Rough figures, taken from calculations and perturbed at random.

When Lu on Hf's site next to interstitial Cu in monoclinic HfO2 (P21/c) is treated with approximate HSE, the binding energy (positive if they attract) (between neutral defects) is about 4.73 eV.
What does approximate r²SCAN give for the migration barrier (along [0 0 1]) of Y migration by the vacancy mechanism in ZrO2 (P21/c, monoclinic, on Zr's site, paired with a vacancy of Zr, charge -5) (remark: The guest and the vacancy have formal charges of one sign, so they may repel, and be kept together only by the definition)? about 2.36 eV.
In this work, the segregation energy (from the interior of Ge) for Si in place of Ge at the interface of GaAs on Ge(110) (0.73×10¹⁴ per cm²) at the approximate r²SCAN level is about 0.0 eV.
In this work, the top of the highest hop in which the guest moves for migration of the Ti_Ni–V_Ni pair in orthorhombic NiSi (remark: The lowest form has the vacancy as far from the guest as the definition allows, so they may repel, and be kept together only by the definition) at the approximate r²SCAN level is about 1.07 eV.
Turning to Ga-site Ca in β-Ga2O3 (#12), the approximate HSE transition level below conduction band (0/-1) amounts to 3.40 eV.
